Estimates, from a fitted model

Each compound, then its ML-estimated formation enthalpy [eV per atom]
Zr3N1.872Ni0.078: -1.57
Ge3Ru5: -0.20
Fe1.091Al1.8317Mg0.0763O4: -2.87
Zn2Ge: -0.04
CsAlH4 (P21/c): -0.30
Ca7H12Br2: -0.92
Zn13O: -0.21
ZrGa1.58Zn1.42: -0.54
Pb3K2I8: -0.92
Y0.53La0.47: -0.05
BaSrO3: -2.54
HgIr (#191): 0.25
KCoF4: -2.52
Cu2SnNi2Se4S: -0.38
B4N: -0.45
NiH1.6Cl0.4 (#166): -0.22
PtNi7: -0.06
FeSb: -0.08
Nb0.49Ti0.51S2: -1.32
BiCo: 0.10
Zn11Eu: -0.23
Rb2CdBr4: -1.67
K3BN2: -0.59
CsCrO2 (R-3m): -2.06
OsW8 (I4/mmm): 0.01
Dy2Sb (I4/mmm): -0.99
Ca2Se4Sn: -1.42
TaSiF6: -3.01
Lu3Si5: -0.65
TiTeO5: -2.01
Hf3CdI14: -0.97
MgO10Br2: -0.23